{"compound": "Rb2KTiCl6", "space_group": "Immm", "method": "ML-r²SCAN+U+rVV10 shifted to the HSE06 gap", "predicted E_onset − Eg [eV]": 1.03}
{"compound": "ZnCoMo6S8", "space_group": "P1", "method": "ML-r²SCAN+rVV10 shifted to the HSE06 gap", "predicted E_onset − Eg [eV]": 0.08}
{"compound": "Ca₂GeCl₆", "space_group": "P3̄1m", "method": "ML-r²SCAN+rVV10 shifted to the HSE06 gap", "predicted E_onset − Eg [eV]": 0.09}
{"compound": "Be₂Zr₃O₈", "space_group": "P4₃32", "method": "ML-r²SCAN shifted to the HSE06 gap", "predicted E_onset − Eg [eV]": 0.19}
{"compound": "Mg4Pa6O19", "space_group": "I23", "method": "ML-r²SCAN shifted to the HSE06 gap", "predicted E_onset − Eg [eV]": 0.32}
{"compound": "CsAgTeBr₆", "space_group": "P1̄", "method": "ML-r²SCAN shifted to the HSE06 gap + SOC", "predicted E_onset − Eg [eV]": 0.08}
{"compound": "RaSnSeS", "space_group": "P6₃mc", "method": "ML-r²SCAN+rVV10 shifted to the HSE06 gap", "predicted E_onset − Eg [eV]": 0.19}
{"compound": "TlBS₃", "space_group": "P2₁/c", "method": "ML-r²SCAN shifted to the HSE06 gap", "predicted E_onset − Eg [eV]": 0.26}
{"compound": "Zn(NO₃)₂ (zinc nitrate)", "space_group": "R3̄", "method": "ML-r²SCAN shifted to the HSE06 gap", "predicted E_onset − Eg [eV]": 0.19}
{"compound": "Sr3SbN", "space_group": "P63/mmc", "method": "ML-r²SCAN+rVV10 shifted to the HSE06 gap", "predicted E_onset − Eg [eV]": 0.17}
{"compound": "ZnPt₃O₆", "space_group": "Cmmm", "method": "ML-r²SCAN shifted to the HSE06 gap", "predicted E_onset − Eg [eV]": 0.15}
{"compound": "TlBiCu₂Cl₆", "space_group": "R3̄", "method": "ML-r²SCAN+rVV10 shifted to the HSE06 gap", "predicted E_onset − Eg [eV]": 0.15}
{"compound": "SrUO₂(TeO₃)₂", "space_group": "C2/m", "method": "ML-r²SCAN+rVV10 shifted to the HSE06 gap", "predicted E_onset − Eg [eV]": 0.30}
{"compound": "BeSiAs₂", "space_group": "I4̄2d", "method": "ML-r²SCAN shifted to the HSE06 gap", "predicted E_onset − Eg [eV]": 1.17}
{"compound": "Ba₃B₂O₅Te", "space_group": "P4/mmm", "method": "ML-r²SCAN shifted to the HSE06 gap", "predicted E_onset − Eg [eV]": 0.50}
{"compound": "Ta₂Zn₂Sb₄Br₄O₁₁", "space_group": "Pca2₁", "method": "ML-r²SCAN+rVV10 shifted to the HSE06 gap", "predicted E_onset − Eg [eV]": 0.47}
{"compound": "In₄Sb₂S₉", "space_group": "P2₁/m", "method": "ML-r²SCAN shifted to the HSE06 gap", "predicted E_onset − Eg [eV]": 0.23}
{"compound": "SnTi₄O₈", "space_group": "R3̄m", "method": "ML-r²SCAN+U shifted to the HSE06 gap", "predicted E_onset − Eg [eV]": 0.13}
{"compound": "RaNdCdRuO6", "space_group": "I-4", "method": "ML-r²SCAN shifted to the HSE06 gap", "remark": "4f levels left out", "predicted E_onset − Eg [eV]": 0.13}
{"compound": "Na4Ni3MnO8", "space_group": "C2/m", "method": "ML-r²SCAN+U shifted to the HSE06 gap", "predicted E_onset − Eg [eV]": 0.19}
{"compound": "Mn₂AlCr₃S₈", "space_group": "R3̄m", "method": "ML-r²SCAN shifted to the HSE06 gap", "predicted E_onset − Eg [eV]": 0.31}
{"compound": "C₇H₁₂FBrO₆", "space_group": "P1̄", "method": "ML-r²SCAN+rVV10 shifted to the HSE06 gap", "predicted E_onset − Eg [eV]": 0.08}
{"compound": "NaMg₂MoW₅O₁₆", "space_group": "R3m", "method": "ML-r²SCAN+U shifted to the HSE06 gap", "predicted E_onset − Eg [eV]": 0.19}
{"compound": "C17H17N3O4", "space_group": "P1", "method": "ML-r²SCAN+rVV10 shifted to the HSE06 gap", "predicted E_onset − Eg [eV]": 0.06}
{"compound": "KY₂AgS₄", "space_group": "Cmcm", "method": "ML-r²SCAN shifted to the HSE06 gap", "predicted E_onset − Eg [eV]": 0.56}
{"compound": "Ba₃LaPaS₇", "space_group": "C2/m", "method": "ML-r²SCAN+rVV10 shifted to the HSE06 gap", "predicted E_onset − Eg [eV]": 0.22}
{"compound": "NH4InCl4", "space_group": "I41/a", "method": "ML-r²SCAN+rVV10 shifted to the HSE06 gap", "predicted E_onset − Eg [eV]": 0.10}
{"compound": "KTlO", "space_group": "C2/m", "method": "ML-r²SCAN+rVV10 shifted to the HSE06 gap", "predicted E_onset − Eg [eV]": 0.59}
{"compound": "Na₄La₄ThZrS₁₂", "space_group": "C2/m", "method": "ML-r²SCAN shifted to the HSE06 gap", "predicted E_onset − Eg [eV]": 0.22}
{"compound": "AgPS₃F₆", "space_group": "C2/m", "method": "ML-r²SCAN+rVV10 shifted to the HSE06 gap", "predicted E_onset − Eg [eV]": 0.11}
{"compound": "CsNa₅F₆", "space_group": "C2/m", "method": "ML-r²SCAN shifted to the HSE06 gap", "predicted E_onset − Eg [eV]": 0.13}
{"compound": "CsLi₃PbO₄", "space_group": "P1̄", "method": "ML-r²SCAN shifted to the HSE06 gap", "predicted E_onset − Eg [eV]": 0.08}